| Formula | Symmetry | System | Functional | Remark | Result |
|---|---|---|---|---|---|
| amorphous Zr82Al18 oxide | - | - | ML-r²SCAN+rVV10 | a learned potential made the glass | formation energy per atom -3.6 eV/atom |
| CaCr2H2 | P-3m1 | (01-11) surface | ML-r²SCAN+rVV10 | - | E_vac − E_F 3.3 eV |
| PdCr2F6 | P-1 | - | ML-r²SCAN+rVV10 | without LO-TO splitting | highest phonon wavenumber at q = 0 (without LO–TO splitting) 547 cm-1 |
| Sr2Bi2O2S3 | C2/m | Li on Sr's site | ML-r²SCAN with HSE06 band edges | further charges may be stable | E(0/-1) - E_VBM 0.0 eV |
| Mg3V4O12F2 | P1 | - | ML-r²SCAN | - | rigidity modulus 43 GPa |
| LiSnSe2 | P-1, No. 2 | substitutional N on the Se site | an ML model of the study of a defect (r²SCAN, against HSE06's band edges) | further charges may be stable | defect formation energy at mid-gap under the most favorable growth conditions 2.7 eV |
| LaMg3In15Te27S | Cmmm, No. 65 | - | ML-r²SCAN+rVV10 | - | enthalpy of formation -0.6 eV/atom |
| Ac2GdO3 | P-3m1 | (10-11) surface | ML-r²SCAN | - | E_vac − E_F 2.6 eV |
| Cd3MnMg2S6 | I-42d, No. 122 | substitutional Bi on the Cd site | an ML model of the study of a defect (r²SCAN+rVV10, against HSE06's band edges, with one trapped carrier's self-interaction removed) | further charges may be stable | defect formation energy at mid-gap under the most favorable growth conditions 0.8 eV |
| a-SnGeAs (atomic ratio Sn:Ge:As = 17:49:34) | - | - | ML-r²SCAN+rVV10 | a learned potential made the glass | formation energy per atom 0.1 eV/atom |
| PtSe2O7 | P21/c | (100) surface, from the bulk band edges | ML-r²SCAN | - | E_vac − E_VBM 8.1 eV |
| Sr3Ga3Pd2SbO14 | P321, No. 150 | for T = 300 K | ML-r²SCAN | - | κ_lat without phonon-isotope scattering 1.9 W/mK |